1. ZnCr2Se4 (Cm, No. 8), (22-1) face, from the bulk band edges: ML-r2SCAN+rVV10 IP 5.55 eV
2. amorphous SiO2/HfO2 stack with an oxide layer whose cations are 50% calcium and 50% samarium: ML-r2SCAN (remark: a learned potential made the glass; this method failed a lab check; the HfO2 is largely crystalline) threshold voltage shift ΔV_th -0.722 V
3. HgCd2BeTe4 (Pc): ML-r2SCAN+rVV10 hole mass 0.57 mₑ
4. Er4ZnIn3 (P4/mmm, No. 123), (101) face: ML-r2SCAN vacuum work function 3.52 eV